Source of all values: a machine-learned model estimating the named method's output, not calculations or measurements. Some random noise has been added.

Estimated HSE06 puts the defect binding energy (pair and separate parts all uncharged, positive means bound) for a defect pair in HfZrO4 with a single Sr atom replacing Zr next to the C_O substitutional defect at 2.40 eV.
Using estimated HSE06, we find that the defect-pair binding energy for a single Hf interstitial paired with Sb occupying one Ce site at nearest-neighbour distance in fluorite CeO2 (remark: all defects neutral) is 1.8 eV.
What does estimated HSE06 give for the pair binding energy (energy of the isolated neutral defects minus that of the neutral pair) of the nearest-neighbour configuration of Se occupying one O site and F occupying one O site in ZnO? about -0.35 eV.
[estimated HSE06] The defect-pair binding energy for a defect pair in zinc-blende GaAs with Au at a site normally held by Ga next to one B atom in an interstitial position (remark: all defects neutral) is about 3.03 eV.
Result for a pair of adjacent defects in wurtzite BeO comprising a single Fe interstitial and a single Fe atom replacing Be, estimated HSE06 level, neutral-pair binding energy (positive when the pair is more stable than its separate neutral parts): about 0.77 eV.
The estimated HSE06 prediction for the pair binding energy (neutral charge states, negative if unbound) of a defect pair in SiO2 with the Ag_i defect next to the Li_i defect is 1.12 eV.
The table lists the estimated HSE06 binding energy (cost of moving the two defects far apart, all species neutral) for a single Se atom replacing O as a nearest neighbour of Hf at a site normally held by Mg in rock-salt MgO as 0.0 eV.
The defect-pair binding energy for zinc-blende AlAs with one O atom in place of a host As atom sitting right next to the H_As substitutional defect (remark: all defects neutral), according to estimated HSE06, is about 1.6 eV.
For substitutional Te on the O site next to an extra Co atom between lattice sites in bixbyite Y2O3 (remark: all defects neutral), the pairwise binding energy expected from estimated HSE06 is 0.4 eV.
Estimated HSE06 | Si3N4 (P63/m) containing one Al atom in an interstitial position and one Sb atom in place of a host N atom as nearest neighbours (remark: all defects neutral) | binding energy | 0.5 eV
The estimated HSE06 result for the pair binding strength (energy by which the neutral pair lies below its separate neutral constituents) of Na at an interstitial site and a single H interstitial on neighbouring sites in AlN is 1.8 eV.
The estimated HSE06 data give the complex binding energy (sum of the two neutral formation energies minus that of the neutral pair) for Fe substituting for Hf and Bi occupying one O site side by side in hafnon, HfSiO4 as 6.6 eV.
For the nearest-neighbour pair of a single Cl interstitial and one Mn atom in place of a host Ge atom in GeO2 (P3121), the defect binding energy (pair and separate parts all uncharged, positive means bound) at the estimated HSE06 level of theory is 2.40 eV.
